Values estimated by a neural network for known or invented materials (not calculations).

We ran ML-r2SCAN+rVV10 on InSbSe (P21/m, no. 11) and found that its bulk elastic modulus is 22 GPa. When LuCu2ScO4 (P-3m1, no. 164) is calculated with ML-r2SCAN+U, the bulk elastic modulus is 141 GPa. When Ba4Al6O12(SO4) (I-43m, no. 217) is calculated with ML-r2SCAN, the bulk elastic modulus is 86 GPa. We ran ML-r2SCAN+rVV10 on Li4BaAs2 (R-3m, no. 166) and found that its bulk elastic modulus is 38 GPa.